Machine-learning estimates, not calculations

formula, symmetry, case, method, remark, result
wurtzite GaN, P63mc, Sn_Ga-F_i pair, surrogate HSE06, -, binding energy (positive if they attract) (between neutral defects) 3.14 eV
4H-SiC, -, K_C substitutional defect next to an interstitial Ni atom, ML-HSE06, shallow levels aren't counted, position of the +3/+2 level above the VBM 0.55 eV
bixbyite Y2O3, -, one S atom in place of a host O atom adjacent to Ge on the Y sublattice, surrogate HSE06, -, complex binding energy with E_F at mid-gap 1.42 eV
A-La2O3, -, P_La substitutional defect adjacent to a single C interstitial, ML-HSE06, -, binding energy (Fermi level at mid-gap) 1.22 eV